Surrogate-model predictions

Crystal & Theory & Remark & Work of separation W_sep [J/m²] \\
\hline
NbGe2 (0001) (P6_222)/YPd3 (111) (Pm-3m) interface & ML-r2SCAN+rVV10 & - & 3.09 \\
Ca3SnO (100) (Pm-3m)/KBr (110) (Fm-3m) interface & ML-r2SCAN+rVV10 & - & 0.46 \\
CoGe2 (110) (Cmce)/Sr (10-11) (P6_3/mmc) interface & ML-r2SCAN+rVV10 & - & 2.2 \\
Ce(111) on ZrSi(111) (FeB structure) & ML-r2SCAN+rVV10 & this method has passed no lab check, and failed one on pairs that react & 2.61 \\
Fd-3m MgCu2(111) on R-3c AlF3(0001) & ML-r2SCAN+rVV10 & this method failed a lab check: work of separation & 1.42 \\
ScRh3 (111) (Pm-3m)/Pt (111) (Fm-3m) interface & ML-r2SCAN+rVV10 & - & 4.88 \\
Hf5Si3 (0001) (P6_3/mcm)/ZrGe (001) (Pnma) interface & ML-r2SCAN+rVV10 & - & 3.25 \\
NbP (001) (I4_1md)/Cu2CdSiSe4 (010) (Pmn2_1) interface & ML-r2SCAN+rVV10 & this method failed a lab check: work of separation & 2.24 \\
NiGe (001) (Pnma)/CaSnF6 (01-12) (R-3) interface & ML-r2SCAN+rVV10 & this method failed a lab check: work of separation & 0.43 \\
Sr-terminated orthorhombic perovskite-structured SrHfO3 (101) covered by Ni (111) & ML-r2SCAN+rVV10 & this method failed a lab check: a work of adhesion's change between two substrates & 1.43 \\
Cmcm Pd3S(110) on F-43m DyNiSb(110) & ML-r2SCAN+rVV10 & this method failed a lab check: work of separation & 2.91 \\
Pm-3m PdCu3(111) on P63/mmc SrAgP(0001) & ML-r2SCAN+rVV10 & this method failed a lab check: work of separation & 1.79 \\
I4/mcm Mo2B(001) on Pm-3m TlCl(110) & ML-r2SCAN+rVV10 & this method failed a lab check: work of separation & 1.39 \\
Ni3P (101) (I-4)/ThSe2 (001) (Pnma) interface & ML-r2SCAN+rVV10 & this method failed a lab check: work of separation & 1.58 \\
Fm-3m Ni(111) on Fm-3m Cu(100) & ML-r2SCAN+rVV10 & - & 3.74 \\
NiSb (10-10) (P6_3/mmc)/Ca2Sn (001) (Pnma) interface & ML-r2SCAN+rVV10 & this method failed a lab check: work of separation & 1.45 \\